## MgSm₂BaO₅ (Pnma, orthorhombic)
ML-r2SCAN results
remark: without LO-TO splitting
highest zone-center phonon: 649 cm-1

## MnGe₃ (Cmcm, orthorhombic)
ML-r2SCAN results
remark: without LO-TO splitting
highest zone-center phonon: 263 cm-1

## CoFeAl2 (Amm2)
ML-r2SCAN results
remark: without LO-TO splitting
highest zone-center phonon: 385 cm-1

## ZnAt₂ (P4₂/nmc, tetragonal)
ML-r2SCAN+rVV10 results
remark: without LO-TO splitting
highest zone-center phonon: 172 cm-1

## CdMg₅Sr₂Ge₃O₁₄ (P1̄, triclinic)
ML-r2SCAN results
remark: without LO-TO splitting
highest zone-center phonon: 810 cm-1

## IrAlF₆ (I4₁/a, tetragonal)
ML-r2SCAN results
remark: without LO-TO splitting
highest zone-center phonon: 699 cm-1

## YZrSb3P2Se6S6 (Cmc21)
ML-r2SCAN+rVV10 results
remark: without LO-TO splitting
highest zone-center phonon: 531 cm-1

## TaMgLaSrO₆ (F4̄3m, cubic)
ML-PBEsol+U results
remark: without LO-TO splitting
highest zone-center phonon: 823 cm-1